crystal & symmetry & method & formation energy from the elements [eV per atom] \\
\hline
V$_3$W$_4$ & P2$_1$/m & ML-r2SCAN meta-GGA & -0.05 \\